# ML estimates (not simulated directly)

an ML model of the study of adsorption in HSE06+D4 (starting from r2SCAN's structures) run on Fe1 Hf1 Rh5 Sc1 (112) surface (I4mm) finished: adsorption energy of O by HSE06+D4 = -1.20 eV
an ML model of the study of adsorption in HSE06+D4 (starting from r2SCAN's structures) run on Mg3Sb2 (P2/m), (010) surface finished: adsorption energy of F by HSE06+D4 = -1.54 eV
ML-r2SCAN run on Ag1 Sc4 Si1 (103) surface (P4/mmm) finished: adsorption energy of H by r2SCAN = -1.27 eV
ML-RPBE run on YONi4 (F-43m), (111) surface finished: adsorption energy of N by RPBE = -0.61 eV
ML-r2SCAN run on Al4 Ga5 Te1 (110) surface (P4/mmm) finished: adsorption energy of F by r2SCAN = -1.38 eV
ML-RPBE run on Ag28 Be3 Ge5 (012) surface (Pmmn) finished: adsorption energy of OH by RPBE = -0.57 eV
an ML model of the study of adsorption in HSE06 (starting from r2SCAN's structures) run on As2 Ga1 Hf3 (10-10) surface (P6_3/mmc) finished: adsorption energy of S by HSE06 = -2.42 eV
ML-r2SCAN run on Bi1 In3 Se6 (01-18) surface (R3m) finished: adsorption energy of F by r2SCAN = 0.05 eV
ML-RPBE run on HoMg4P2 (P42/mnm), (10-2) surface finished: adsorption energy of N by RPBE = -1.23 eV
ML-r2SCAN run on B2 Mo5 Pb1 (001) surface (I4/mcm) finished: adsorption energy of F by r2SCAN = -1.24 eV
ML-RPBE run on Fe1 La5 Sb3 (10-12) surface (P6_3/mcm) finished: adsorption energy of H by RPBE = -0.76 eV
ML-r2SCAN run on Ru1 Sc1 Zn1 Zr1 (001) surface (P4mm) finished: adsorption energy of H by r2SCAN = -0.79 eV
ML-RPBE run on Ge3 N3 Y1 (10-10) surface (P-3m1) finished: adsorption energy of CO by RPBE = -0.64 eV
ML-BEEF-vdW, on RPBE's structures run on Ga6 Re1 Rh8 Sc3 Sn9 (100) surface (Imm2) finished: adsorption energy of H by BEEF-vdW = -0.38 eV
ML-RPBE run on Br2 Nb1 O3 (001) surface (P4/mmm) finished: adsorption energy of S by RPBE = 0.84 eV
ML-RPBE run on Ca1 La1 Si3 (010) surface (Cmcm) finished: adsorption energy of O by RPBE = -1.15 eV